Predictions of a model fitted to DFT for possibly hypothetical materials:

* TeO₃(011̄2) [R3̄c]/KPrO₂(101̄4) [R3̄m] heterojunction: ML-r2SCAN+rVV10 with HSE06 band edges (remark: 4f levels left out) valence band step from KPrO₂ to TeO₃ -2.2 eV
* P63/mmc Pt2B(0001) on R32 Ga7Te10(01-12): ML-r2SCAN+rVV10 with HSE06 band edges (remark: this method failed a lab check) E_c − E_F at the interface 0.9 eV